Predictions of a model fitted to DFT for real and hypothetical materials.

With ML-r2SCAN with HSE06 band edges, we obtain for the YGa–O-terminated diamond(100) interface (remark: this method failed a lab check) a Schottky barrier Φn of 3.88 eV.